Estimates from a network trained on simulations for possibly hypothetical materials

When C13H14PbClBr2O4S2 [P-1] is calculated with ML-r2SCAN+rVV10, the stiffness coefficient c12 is 10 GPa.
When K7MgLu2As15O30 [R32] is calculated with ML-r²SCAN, the stiffness coefficient c12 is 22 GPa.